Machine-learning estimates, not calculations

With estimated r2SCAN+rVV10, we obtain for hexagonal Pt2Ge(10-10) on trigonal zirconium ditelluride (0001) a work of separation per unit area of 0.98 J/m^2.
With estimated r2SCAN+rVV10, we obtain for bcc niobium(100) on hexagonal Nb3Te4(10-10) a work of separation per unit area of 2.43 J/m^2.
Calculations on hexagonal ruthenium(10-10) on orthorhombic ditungsten carbide (101) with estimated r2SCAN+rVV10 yield a work of separation per unit area of 5.17 J/m^2.
Calculations on B2 HoRh(100) on monoclinic Nb2Se3(10-1) with estimated r2SCAN+rVV10 yield a work of separation per unit area of 2.21 J/m^2.